Surrogate-model predictions

crystal  functional  work of separation [J m⁻²]
P21/m In6S7(001) on P-3m1 SrMg2N2(10-11)  surrogate r²SCAN+rVV10  0.5